These calculated values have been blurred a little, so none is exact

formula; symmetry; case; functional; remark; result
diamond; -; N on C's site; approximate HSE06; -; energy of the 0/-1 transition above the valence band top 4.81 eV
wurtzite GaN; -; Mg_Ga-V_N pair; approximate HSE06; -; E_B (neutral) 3.5 eV
α-quartz SiO2; -; Ga substituting for Si and N on the O sublattice side by side; approximate HSE06; "the host may rearrange around Ga_Si–N_O(+3); Ga_Si–N_O(+3) may not be converged"; fixed-charge binding energy (q = +3) 3.66 eV
2H-WS2; P63/mmc; 1NN complex of Nb substituting for W with a vacancy left by a missing W atom; approximate HSE06; Nb_W–v_W(-3) may not be converged; transition level above valence band (-2/-3) 1.18 eV